Learned estimates of DFT results for real and hypothetical materials:

We ran ML-DFT (r2SCAN) on Al9Ca3Cu2 (Immm) and found that its absorption cross section per particle volume (C_abs/V) for a small sphere immersed in water, 700 to 1350 nm is 4.31 μm²/μm³.

When SnHfPd4Si2 (Amm2) is calculated with ML-DFT (r2SCAN), the absorption cross section per particle volume (C_abs/V) for a small sphere immersed in water, 700 to 1350 nm is 5.41 μm²/μm³.